Estimated by a model fitted to DFT

According to estimated hybrid DFT (HSE06), the Cr_{i}–Na_{Zn} pair in sphalerite (ZnS) has a pairing energy for (Na_{Zn}–Cr_{i})^{•} formed from Na_{Zn}′ + Cr_{i}^{••} (isolated defects minus complex) of 1.27 eV.
At the estimated hybrid DFT (HSE06) level, the Y_{Al}–W_{Al} pair in alpha-Al2O3 (space group R-3c) shows a pairing energy for (W_{Al}–Y_{Al})^{×} formed from W_{Al}^{×} + Y_{Al}^{×} (isolated defects minus complex) of 0.21 eV.
According to ML-estimated DFT (r2SCAN), Zr migration by the vacancy mechanism in CaF2 (space group Fm-3m) (fluorite-type, on Ca's site, paired with a vacancy of Ca, charge -2) has a migration barrier of 2.39 eV.
According to ML-DFT (r2SCAN), diffusion of interstitial Hf in ZnTe (charge state 0) has a migration barrier of 1.42 eV.
According to ML-hybrid DFT (HSE06), the Y_{Si}–Mg_{Si} pair in alpha-quartz SiO2 (space group P3_221) has a pairing energy for (Mg_{Si}–Y_{Si})′′′ formed from Mg_{Si}′′ + Y_{Si}′ (isolated defects minus complex) of -1.79 eV.
At the surrogate hybrid DFT (HSE06) level, the N_{i}–Be_{i} pair in Ge (remark: shallow levels aren't counted) shows a (+/-) thermodynamic transition level above the valence band edge of 0.69 eV.
According to estimated DFT (r2SCAN), diffusion of Zr-site Re via Zr vacancies in tetragonal ZrO2 (charge state -1) has a migration barrier of 3.3 eV.
According to ML-estimated hybrid DFT (HSE06), the C_{Hf}–B_{Hf} pair in monoclinic HfO2 (space group P2_1/c) has a pairing energy for (B_{Hf}–C_{Hf})′′′′ formed from B_{Hf}′′ + C_{Hf}′′ (isolated defects minus complex) of 0.82 eV.
According to ML-hybrid DFT (HSE06), N on O's site next to interstitial Cr in HfZrO4 (space group Pc) (an ordered alloy) has a pairing energy for (N_{O}–Cr_{i})^{••} formed from N_{O}′ + Cr_{i}^{•••} (isolated defects minus complex) of 1.47 eV.
According to ML-estimated hybrid DFT (HSE06), As on N's site next to Cd on Al's site in wurtzite AlN (space group P63mc) (remark: shallow levels aren't counted) has a (0/-) thermodynamic transition level above the valence band edge of 2.33 eV.
At the estimated hybrid DFT (HSE06) level, the C_{i}–I_{O} pair in C-type Y2O3 shows a pairing energy for (I_{O}–C_{i})′′′ formed from I_{O}′ + C_{i}′′ (isolated defects minus complex) of 0.21 eV.
At the surrogate hybrid DFT (HSE06) level, the O_{N}–La_{Si} pair in beta-Si3N4 shows a pairing energy for (La_{Si}–O_{N})^{•} formed from La_{Si}^{×} + O_{N}^{•} (isolated defects minus complex) of 1.37 eV.
At the ML-estimated hybrid DFT (HSE06) level, the Y_{Si}–C_{O} pair in tetragonal HfSiO4 (space group I4_1/amd) (remark: shallow levels aren't counted) shows a (3+/+) thermodynamic transition level above the valence band edge of 2.94 eV.
According to estimated hybrid DFT (HSE06), Cu on La's site next to Y on La's site in hexagonal La2O3 (space group P-3m1) has a pairing energy for neutral defects (isolated defects minus complex) of 0.28 eV.
At the estimated hybrid DFT (HSE06) level, diffusion of interstitial B in α-quartz GeO2 (charge state +3) shows a migration barrier of 0.82 eV.
According to ML-hybrid DFT (HSE06), the S_{Si}–O_{C} pair in β-SiC (remark: shallow levels aren't counted) has a (+/0) thermodynamic transition level above the valence band edge of 2.03 eV.
According to estimated hybrid DFT (HSE06), H on Si's site next to Sc on Si's site in zinc-blende SiGe (space group F-43m) (an ordered alloy) has a pairing energy for EF at the CBM (isolated defects minus complex) of -0.26 eV.
According to ML-predicted DFT (r2SCAN), diffusion of As-site C via As vacancies in GaAs (charge state -2) has a migration barrier of 2.73 eV.
According to ML-predicted hybrid DFT (HSE06), an interstitial vanadium atom complexed with a Cl-on-O substitution in wurtzite BeO has a pairing energy for (Cl_{O}–vanadium_{i})^{•••} formed from Cl_{O}^{•} + vanadium_{i}^{••} (isolated defects minus complex) of -1.3 eV.
At the ML-hybrid DFT (HSE06) level, the F_{i}–Cl_{C} pair in cubic C (space group Fd-3m) shows a pairing energy for (Cl_{C}–F_{i})^{×} formed from Cl_{C}^{•} + F_{i}′ (isolated defects minus complex) of 2.64 eV.
At the surrogate hybrid DFT (HSE06) level, an interstitial vanadium atom complexed with an interstitial vanadium atom in Si shows a pairing energy for (vanadium_{i}–vanadium_{i})^{•} formed from vanadium_{i}^{×} + vanadium_{i}^{•} (isolated defects minus complex) of 1.26 eV.
According to surrogate hybrid DFT (HSE06), the W_{Ti}–Ta_{Ti} pair in rutile TiO2 (remark: shallow levels aren't counted) has a (+/0) thermodynamic transition level above the valence band edge of 3.22 eV.
At the ML-predicted DFT (r2SCAN) level, diffusion of interstitial N in rutile SnO2 (charge state -3) shows a migration barrier of 1.31 eV.
According to ML-hybrid DFT (HSE06), the Ni_{i}–Be_{Mg} pair in MgO (remark: shallow levels aren't counted) has a (-/2-) thermodynamic transition level above the valence band edge of 6.41 eV.
According to estimated DFT (r2SCAN), diffusion of interstitial Ge in bixbyite In2O3 (charge state +4) has a migration barrier of 1.5 eV.
At the ML-hybrid DFT (HSE06) level, the Zr_{La}–Fe_{La} pair in rhombohedral perovskite AlLaO3 (remark: shallow levels aren't counted) shows a (-/2-) thermodynamic transition level below the conduction band edge of 0.43 eV.
According to estimated hybrid DFT (HSE06), the Cl_{O}–As_{O} pair in tetragonal TiSrO3 (space group I4/mcm) (remark: shallow levels aren't counted) has a (6+/4+) thermodynamic transition level above the valence band edge of 1.42 eV.